Estimates, from a fitted model

Columns: ML-estimated fundamental band gap [eV]; ML-estimated average atomic volume [Å³]
tetragonal AlZn₀.₂Cd₀.₈GaS₄ (I4̄) is 3.71 22.2
barium nitride Ba₃N₂ is 0.82 27.6
strontium iron vanadium oxide Sr₂FeVO₆ is 1.65 12.17
Cs₂I₆RbSc is 3.01 46.8
rubidium erbium sulfide Rb₃Er₅S₉ is 3.49 26.4
Bi₂Se₀.₉O₂.₁ is 1.02 18.47
K₄EuHg₆Ge₄S₁₇ is 2.44 25.7
Cu₁₁P₆O₂₆ is 2.77 11.02
Cd₂SnSiP₄ is 1.85 23.0
cubic Sr₃Ag₂Ge₂Se₈ (I4̄3d) is 1.95 26.1
InP₀.₅Sb₀.₅ is 0.58 29.4
CdCu₂SnS₀.₀₄Se₃.₉₆ is 0.95 24.2
Rb2SeI6 is 1.27 41.1
Sr0.97Ba0.03Mg2P2 is 2.08 23.4
tin chromium lead sulfide Sn₀.₉₉Cr₀.₀₁PbS₃ is 0.95 23.4
K₄BiBr₃F₂₂ is 3.92 16.23
silver zinc indium sulfide AgZn₂InS₄ is 2.28 21.9
La₂CoIr₀.₅₃Ti₀.₄₇O₆ is 0.52 12.30
cesium sodium europium bromide Cs₂NaEuBr₆ is 2.57 36.9
TiCo0.84Ni0.16O3 is 2.22 10.31
nickel cobalt phosphide Ni₀.₁₅Co₀.₈₅P₂ is 0.22 13.24
CuZn(SrN)₄ is 1.17 18.51
GeSb is 0.63 26.3
sodium indium gallium selenide NaIn₀.₇₅Ga₀.₂₅Se₂ is 2.56 25.6
P0.2As1.8Fe is 0.18 14.98
CsSb(MoO₄)₂ is 3.07 17.06
Ta6CrBi2SbO21 is 2.70 12.81
orthorhombic silver beryllium titanium sulfide Ag₂BeTiS₄ (Pna2₁) is 1.95 19.59
orthorhombic K₂SnTeO₆ (Pnn2) is 3.50 13.35
SeO₀.₉C₀.₁ is 3.25 19.01
vanadium calcium zinc oxide V₂Ca₀.₁₅Zn₂.₈₅O₈ is 2.96 11.62
cesium chromium telluride Cs₂CrTe₄ is 0.70 42.0